Compound, Space group, Functional, Hole eff. mass [m₀]
C6H9VO3, Pca21, ML-r²SCAN+rVV10, 8